ML-r2SCAN with HSE06 band edges gives W on Ta's site in Sr2YTaO6 (P21/c) (remark: further charges may be stable) a (0/-) acceptor level above the valence band of 4.6 eV.